| formula | theory | remark | E_c − E_F at the interface [eV] |
|---|---|---|---|
| Fm-3m Co(100) on Fd-3m Ca2Nb2O7(110) | ML-r²SCAN+rVV10 with HSE06 band edges | this method failed a lab check | 0.8 |
| Ag (111)/Bi₂O₃ (010) interface | ML-r²SCAN+rVV10 with HSE06 band edges | this method failed a lab check | 1.0 |
| P4/mmm Sr2Nb5O9(001) on I4/mmm Sr4As2O(001) | ML-r²SCAN+rVV10 with HSE06 band edges | this method failed a lab check | 0.8 |
| FeNi₃ (111)/trigonal GeO₂ (101̄1) interface | ML-r²SCAN+rVV10 with HSE06 band edges | this method failed a lab check | 1.2 |